Surrogate-model predictions

[ML-r2SCAN+rVV10] P-31m PbSb2O6(10-11) on R-3m Ba2NF(01-12): W_sep = 1.06 J/m²
[ML-r2SCAN+rVV10] orthorhombic K2PtS2 (011) covered by hexagonal GaN (10-10): W_sep = 0.63 J/m²
[ML-r2SCAN+rVV10] R-3m La2GeI2(0001) on R-3m YOF(0001): W_sep = 0.18 J/m²
[ML-r2SCAN+rVV10] rock-salt NaI (100) covered by half-Heusler LiAlGe (110): W_sep = 0.27 J/m²
[ML-r2SCAN+rVV10] orthorhombic TlI (010) covered by tetragonal WSi2 (001) (remark: this method failed a lab check: work of separation): W_sep = 0.63 J/m²
[ML-r2SCAN+rVV10] P21/c Pt5Se4(001) on Fm-3m CdF2(110) (remark: this method failed a lab check: work of separation): W_sep = 0.62 J/m²
[ML-r2SCAN+rVV10] Be(0001) on Ti-ended Ti2GaC(0001) (211 MAX structure) (remark: this method has passed no lab check, and failed one on pairs that react): W_sep = 4.38 J/m²
[ML-r2SCAN+rVV10] R-3m SmSI(0001) on P-3m1 Nd2O3(0001): W_sep = 0.41 J/m²
[ML-r2SCAN+rVV10] cubic ThN (100) covered by Td-WTe2 (001): W_sep = 1.25 J/m²
[ML-r2SCAN+rVV10] cubic Fe (110) covered by C15 YNi2 (100): W_sep = 3.55 J/m²
[ML-r2SCAN+rVV10] C15 HfMo2 (110) covered by rhombohedral PdCoO2 (0001): W_sep = 5.74 J/m²
[ML-r2SCAN+rVV10] Sr (111)/C49-type ZrSi2 (001) stack (remark: this method has passed no lab check, and failed one on pairs that react): W_sep = 1.55 J/m²
[ML-r2SCAN+rVV10] cubic Ar (111) covered by cubic FeCo (110) (remark: this method failed a lab check: work of separation): W_sep = 0.11 J/m²
[ML-r2SCAN+rVV10] tetragonal MgAs4 (100) covered by perovskite KMgH3 (100): W_sep = 0.54 J/m²
[ML-r2SCAN+rVV10] cubic CdS (110) covered by β-Ta2N (11-2-1) (remark: this method failed a lab check: work of separation): W_sep = 2.04 J/m²
[ML-r2SCAN+rVV10] orthorhombic Rb2PtS2 (011) covered by hexagonal Mg (0001) (remark: this method failed a lab check: work of separation): W_sep = 0.35 J/m²
[ML-r2SCAN+rVV10] Cmcm VB(010) on Pa-3 PdSb2(100): W_sep = 2.99 J/m²
[ML-r2SCAN+rVV10] monoclinic BiVO4 (010) covered by cubic YZn (110) (remark: this method failed a lab check: work of separation): W_sep = 2.26 J/m²
[ML-r2SCAN+rVV10] Im-3m Ta(100) on C2/m Ni3Sn4(100): W_sep = 4.11 J/m²
[ML-r2SCAN+rVV10] cubic ScSb (100) covered by hexagonal V2AlC (10-10): W_sep = 1.21 J/m²
[ML-r2SCAN+rVV10] trigonal Ti3O (0001) covered by cubic LaNi2 (111): W_sep = 3.03 J/m²
[ML-r2SCAN+rVV10] hexagonal GaN (10-10) covered by zircon-type NbBO4 (110): W_sep = 0.9 J/m²
[ML-r2SCAN+rVV10] cubic CeO2 (111) covered by rhombohedral KLaO2 (0001): W_sep = 0.43 J/m²
[ML-r2SCAN+rVV10] P6/mmm MgB2(10-10) on Fm-3m TiN(100): W_sep = 3.8 J/m²